These calculated values have been blurred a little, so none is exact

approximate HSE06 gives La at a Hf site paired with Zr replacing a Hf atom in ferroelectric orthorhombic HfO2 a transition level above valence band (0/-1) of 1.15 eV. approximate HSE06 gives the Te_Si substitutional defect with the V_Si defect as its nearest neighbour in silicon a transition level above valence band (0/-1) of 0.77 eV.